Output of a DFT surrogate (not first-principles results):

amorphous Si39La28Ta28Al5 oxide / ML-r²SCAN (remark: a learned potential made the glass) / energy of formation: -3.19 eV/atom
amorphous Ge34As15Se27Te24 / ML-r2SCAN+D3 (remark: a learned potential made the glass) / energy of formation: -0.01 eV/atom
non-crystalline (La2O3)0.281(SiO2)0.519(Y2O3)0.2 / ML-r²SCAN (remark: a learned potential made the glass) / energy of formation: -3.47 eV/atom
amorphous Al54Si46 oxynitride with 34% N / ML-r²SCAN (remark: a learned potential made the glass) / energy of formation: -2.31 eV/atom